Values estimated by a neural network for real and hypothetical materials (not first-principles results).

According to an ML model of a learned potential, amorphous Sb oxynitride with 27% N has a density of 5.1 g/cm³. At the ML-r²SCAN+U level, tetragonal F4LiPu [I41/a] shows a hole mass of 48 m_e.